These calculated values have been blurred a little, so none is exact

approximate hybrid DFT (HSE06) predicts that substitutional Al on the Hf site next to substitutional Sr on the Hf site in polar orthorhombic HfO2 (Pca21, No. 29) (remark: the host may rearrange around Al_Hf–Sr_Hf(0); the host may rearrange around Al_Hf–Sr_Hf(-1)) has a (0/-) defect level above the top of the valence band of 0.24 eV.
approximate hybrid DFT (HSE06) gives substitutional Sr on the Hf site next to an interstitial H atom in ordered Hf0.5Zr0.5O2 (Pc, No. 7) (ordered alloy phase) (remark: the host may rearrange around Sr_Hf–H_i(+1)) an E_b (positive if bound) for Sr_{Hf}× + H_{i}• -> (Sr_{Hf}-H_{i})• of 0.12 eV.
approximate hybrid DFT (HSE06) gives Ge on Al's site next to interstitial H in alpha-Al2O3 (R-3c) an E_b (positive if bound) for Ge_{Al}• + H_{i}• -> (Ge_{Al}-H_{i})•• of -0.27 eV.
approximate DFT (r2SCAN) gives vacancy-mediated Ga diffusion on the Si sublattice in 4H-SiC (1- charge state, unpaired electrons: 2) a (0 0 1) in-plane migration barrier of 4.68 eV.
approximate hybrid DFT (HSE06) gives substitutional C on the O site next to substitutional Ga on the Si site in quartz (SiO2) (P3221, No. 154) (remark: C_O–Ga_Si can rearrange into a lower defect) an E_b (positive if bound) for C_{O}× + Ga_{Si}′ -> (C_{O}-Ga_{Si})′ of 0.37 eV.